To the reader: each result here is what a machine-learned model estimates the named functional would give, not a calculation or measurement. Some random noise has been added.

The estimated r2SCAN functional places the segregation energy (best interface site versus semiconductor bulk, negative values favour pile-up) for one vanadium atom in an interstitial position at the plane of contact between Lu and Si(111) (remark: an idealized interface) at -3.33 eV.
For the gold–molybdenum complex (Au_i–Mo_i) in Ge, the Eb for neutral defects (positive if bound) expected from estimated HSE06 is about 0.75 eV.
The short answer is that the estimated r²SCAN+rVV10 interfacial work of separation (both surfaces relaxed, impurity retained by the one that binds it more strongly) for an interface holding a sheet density of 2.7e14 Cr atoms per cm² between Ag(001) and TiC(001) (remark: this method has passed no lab check, and failed one on pairs that react) is about 1.6 J/m^2.
Estimated r2SCAN puts the interface segregation energy for a single Fe interstitial at the buried interface of ScSi-covered Ge(110) (remark: an idealized interface) at -3.0 eV.
Note on ScNi2Ga on Si(111) with Zr at an interstitial site at the interface (remark: an idealized interface): bulk-to-interface transfer energy (dopant energy at the best interface site minus that in the semiconductor) with estimated r2SCAN is -2.84 eV.
The table lists the estimated r2SCAN dopant segregation energy (positive if the dopant prefers the semiconductor interior to every interface site) for one In atom in place of a host Si atom at the interface between Y and Si(111) (remark: an idealized interface) as about -2.0 eV.
Q: What is the estimated HSE06 E_bind for neutral defects (positive if bound) for Sb on O's site next to interstitial Li in rutile SnO2 (P42/mnm)? A: 0.27 eV.
In the case of a film of Ga(010) on polar orthorhombic hafnia-type ZrO2(110) with an amount of F equivalent to 1.08 ML at the interface (remark: not checked against measurements), the relaxed work of adhesion from estimated r2SCAN is 1.7 J/m^2.
Evaluating the segregation energy (best interface site versus semiconductor bulk, negative values favour pile-up) for an interface between Mg (hcp) and Si(111) containing an extra Li atom between lattice sites (remark: an idealized interface) with estimated r2SCAN gives about 0.1 eV.
Applied to an extra Hf atom between lattice sites placed at the NbIr-on-Si(100) interface (remark: an idealized interface), estimated r2SCAN gives the dopant segregation energy (best interface site relative to the semiconductor interior, negative if the interface is preferred) as -3.17 eV.
This section concerns As on Ge's site next to Si on Ge's site in diamond-cubic Ge (Fd-3m), whose association energy (neutral defects, positive means attraction) in estimated HSE06 is -0.1 eV.
Property: binding energy of the complex for neutral defects (energy cost of separating the pair); system: Pt incorporated on the Ca sublattice neighboring an O interstitial in cubic calcium fluoride; estimated HSE06 value: 6.6 eV.
